Estimates for ideal, clean interfaces

We ran ML-r2SCAN+rVV10 on orthorhombic BiTi8O7(010) deposited on tetragonal FePt(101) and found that its W_sep is 2.9 J/m².

When monoclinic TaSe3(001) deposited on cubic TlBr(110) is calculated with ML-r2SCAN+rVV10 (remark: this method failed a lab check: work of separation), the W_sep is 0.35 J/m².

When Cmcm BaPdS2(010) on I-42d CaGeN2(100) is calculated with ML-r2SCAN+rVV10, the W_sep is 1.19 J/m².

When the La(111)/TiSi-terminated Mn5Si3-structured Ti5Si3(10−11) interface is calculated with ML-r2SCAN+rVV10 (remark: this method has passed no lab check, and failed one on pairs that react), the W_sep is 2.61 J/m².

When orthorhombic TaNi3(001) deposited on hexagonal Zr(10-10) is calculated with ML-r2SCAN+rVV10, the W_sep is 4.51 J/m².

We ran ML-r2SCAN+rVV10 on tetragonal Sm2O2Te(101) deposited on hexagonal InN(10-10) and found that its W_sep is 1.28 J/m².

We ran ML-r2SCAN+rVV10 on hexagonal NbN(10-11) deposited on orthorhombic CaAg(010) and found that its W_sep is 1.8 J/m².

When cubic LaMg2(100) deposited on cubic NaF(100) is calculated with ML-r2SCAN+rVV10 (remark: this method failed a lab check: work of separation), the W_sep is 0.58 J/m².

When monoclinic Al2O3(100) deposited on PbFCl-type BaHCl(001) is calculated with ML-r2SCAN+rVV10, the W_sep is 0.31 J/m².

We ran ML-r2SCAN+rVV10 on the Sn(100)/rutile-structured IrO2(101) interface (remark: this method has passed no lab check, and failed one on pairs that react) and found that its W_sep is 2.09 J/m².

We ran ML-r2SCAN+rVV10 on the Zn(0001)/molybdenum disilicide-structured WSi2(110) interface (remark: this method has passed no lab check, and failed one on pairs that react) and found that its W_sep is 2 J/m².

We ran ML-r2SCAN+rVV10 on layered antiperovskite Na4OI2(001) deposited on cubic GaP(110) and found that its W_sep is 0.23 J/m².

When β′-TaRu(111) deposited on orthorhombic BaH2(100) is calculated with ML-r2SCAN+rVV10 (remark: this method failed a lab check: work of separation), the W_sep is 2.54 J/m².

When the Ag(111)/Si-terminated W5Si3-structured Mo5Si3(110) interface is calculated with ML-r2SCAN+rVV10 (remark: this method has passed no lab check, and failed one on pairs that react), the W_sep is 2.04 J/m².

When hexagonal WB2(0001) deposited on trigonal Ge2As2Te5(0001) is calculated with ML-r2SCAN+rVV10 (remark: this method failed a lab check: work of separation), the W_sep is 2.17 J/m².

We ran ML-r2SCAN+rVV10 on α-ZnAl2S4(100) deposited on tetragonal InGaAs2(100) [zincblende (110)] and found that its W_sep is 0.76 J/m².